Machine-learning estimates, not calculations

Task: estimate the ML-estimated r2SCAN+rVV10 result for Cmcm ZrSi2(010) on I4/mmm ZrAl3(001).
Answer: work of separation 3.01 J/m²

Q: What does ML-estimated r2SCAN+rVV10 give for L12 NbIr₃(111) covered by cubic HoTl(111)?
A: The work of separation is 3.58 J/m².